Properties predicted by machine learning for real and hypothetical materials (not calculations).

We ran ML-r2SCAN+rVV10 on Bi and Se on each other's sites in Bi2Se3 (bismuth(III) selenide) [Pnma] (charge: 0) and found that its close anti-site pair energy is 2.35 eV. When Bi2MgHfO6 [R3] is calculated with ML-r2SCAN meta-GGA, the ε_s is 36.2. When MnWO4 [P2/c] (at 300 K) is calculated with ML-r2SCAN+U, the isotope-pure lattice thermal conductivity (LTC) is 5.7 W/(m K). We ran ML-r2SCAN with hybrid band edges on amorphous Sc0.7Mg0.3O0.82N0.35 on GaSb (remark: a learned potential made the glass; this method failed a lab check) and found that its conduction band offset (Sc0.7Mg0.3O0.82N0.35 relative to GaSb) is 1.76 eV. When a (010)-oriented surface of CaRuBi [Pnma] is calculated with ML-r2SCAN meta-GGA, the work function Φ is 3.52 eV. We ran ML-r2SCAN+rVV10 on amorphous Mg65Ga35 oxide (remark: a learned potential made the glass) and found that its formation energy per atom is -2.52 eV per atom. When a ScAl3(100) contact on LaScO3(100) is calculated with ML-r2SCAN+rVV10 with HSE06 band edges (remark: this method failed a lab check), the Schottky barrier Φ_n is 1.67 eV. When NaIn2NpBr6 [C2/m] is calculated with ML-HSE06 hybrid DFT, the estimated VBM–CBM gap is 3.06 eV. When β-Al1.25In0.25Ga0.5O3/β-Al0.5In0.25Ga1.25O3 on β-Al0.25Ga1.75O3(010) is calculated with an ML model of a dielectric-dependent hybrid + SOC (remark: this method failed a lab check), the conduction band offset E_c(β-Al0.5In0.25Ga1.25O3) − E_c(β-Al1.25In0.25Ga0.5O3) is -0.53 eV. When K2Bi2Cl7 [Imma] is calculated with ML-r2SCAN+U+rVV10, the bulk modulus is 21.8 GPa. When Tl(0001) on SrO(110) (rock salt structure) is calculated with ML-r2SCAN+rVV10 with HSE06 band edges, the Schottky barrier Φ_n is 1.55 eV. We ran ML-r2SCAN meta-GGA on a (210)-oriented surface of MgB2C2 [Pbcm] and found that its ionization potential is 4.33 eV. When amorphous Si61B29Co10 oxynitride with 50% N is calculated with ML-r2SCAN+rVV10 (remark: a learned potential made the glass), the mass per unit volume is 2.68 g cm⁻³. We ran ML-r2SCAN meta-GGA on DyMg2Rh3 [I4/mmm] and found that its plasma frequency is 5.05 eV. When potassium vacancy hopping in KSrP3O9 [P-6c2] (ion charge: 1, path: the easiest) is calculated with ML-r2SCAN on a learned potential's paths, the migration barrier is 0.90 eV. When a (100)-oriented surface of CaY4Zn [Pmma] is calculated with ML-r2SCAN meta-GGA, the work function Φ is 3.04 eV. When a (110)-oriented surface of Ca6SnO8 [Fm-3m] is calculated with ML-r2SCAN meta-GGA, the γ_surf is 1.46 J m-2. We ran ML-r2SCAN+rVV10 on Fm-3m Ar(110) on Pm-3m CoGa(110) (remark: this method failed a lab check) and found that its interfacial work of separation is 0.19 J m-2. We ran ML-r2SCAN+rVV10 on Im-3m W(110) on Fm-3m Li2Se(111), fit 2 (remark: this method failed a lab check) and found that its interfacial work of separation is 0.79 J m-2. We ran ML-r2SCAN meta-GGA on B and Cr on each other's sites in UCrB4 [Pbam] (charge: 0) and found that its close anti-site pair energy is 4.47 eV. We ran ML-r2SCAN meta-GGA on a (100)-oriented surface of Y8Hf3Nb3C13 [P4/nmm] and found that its work function Φ is 3.47 eV. When Fm-3m MgO(100) on C2/c Al2Ge2O7(100) is calculated with ML-r2SCAN+rVV10 (remark: this method failed a lab check), the interfacial work of separation is 0.87 J m-2. When a neutral vanadium vacancy in PrV2B6 [Immm] (under vanadium-rich conditions) is calculated with ML-r2SCAN meta-GGA, the energy of formation is 3.38 eV. When the (100) surface of Na2ZnGa6O11 [C2/c] (from the bulk band edges) is calculated with ML-HSE06 hybrid DFT, the ionization potential is 7.08 eV.